crystal	symmetry	theory	imaginary dielectric function ε<sub>2</sub> (interband only) at 0.5 eV
La2IrCuN	P4/mmm	ML-r2SCAN+rVV10	30.6
Cr<sub>3</sub>Be<sub>2</sub>Si<sub>2</sub>	R3m	ML-r2SCAN	36.8
La<sub>6</sub>ScSbIr<sub>2</sub>S<sub>5</sub>	Cm	ML-r2SCAN	29.2
Ba<sub>2</sub>La<sub>6</sub>Bi<sub>3</sub>P<sub>3</sub>	P2<sub>1</sub>/m	ML-r2SCAN	14.9